# A fitted model's guesses

Within ML-r²SCAN, Ti0.46Sc0.33Ta0.21O1.94 glass (remark: a learned potential made the glass) is found to have a static dielectric constant of 25.

Zr0.49Al0.46Nb0.05O1.79 glass was studied in ML-r²SCAN (remark: a learned potential made the glass), where its static dielectric constant equals 17.

Within ML-r²SCAN, Te0.71As0.22Si0.07 glass (remark: a learned potential made the glass) is found to have a static dielectric constant of 25.

InGaSnOx glass (In:Ga:Sn = 41:37:22) was studied in ML-r²SCAN (remark: a learned potential made the glass), where its static dielectric constant equals 14.

Within ML-r²SCAN, amorphous Ge35Sb16Te26Se23 (remark: a learned potential made the glass) is found to have a static dielectric constant of 30.

Zn0.44In0.28Al0.28O1.28 glass was studied in ML-r²SCAN (remark: a learned potential made the glass), where its static dielectric constant equals 12.

Within ML-r²SCAN, aluminum barium boron oxynitride glass (Al0.54Ba0.38B0.08O0.537N0.516) (remark: a learned potential made the glass) is found to have a static dielectric constant of 13.

Within ML-r²SCAN, Ir0.83N0.08O0.05H0.04 glass (mass density 2.172 g cm⁻³) (remark: a learned potential made the glass) is found to have a static dielectric constant of 16.

In0.52Sn0.28W0.2O1.94 glass was studied in ML-r²SCAN (remark: a learned potential made the glass), where its static dielectric constant equals 16.

As0.6Te0.33Ge0.07 glass was studied in ML-r²SCAN (remark: a learned potential made the glass), where its static dielectric constant equals 21.

Within ML-r²SCAN, amorphous Ti70Sr26La4 oxide (remark: a learned potential made the glass) is found to have a static dielectric constant of 23.

Ta0.56O0.28Se0.16 glass was studied in ML-r²SCAN (remark: a learned potential made the glass), where its static dielectric constant equals 20.

amorphous Si14Se67Ta19 was studied in ML-r²SCAN (remark: a learned potential made the glass), where its static dielectric constant equals 10.

Within ML-r²SCAN, Si0.45Zr0.4Ge0.15 glass (remark: a learned potential made the glass) is found to have a static dielectric constant of 18.

amorphous Ta52Al34Y14 oxide was studied in ML-r²SCAN (remark: a learned potential made the glass), where its static dielectric constant equals 15.

Within ML-r²SCAN, amorphous B26H43Pt31 at 2.139 g/cm³ (remark: a learned potential made the glass) is found to have a static dielectric constant of 14.